crystal  space group  theory  elastic shear modulus [GPa]
Ni2Ti2Zn3Ge  Pn-3m  ML-r2SCAN+rVV10  56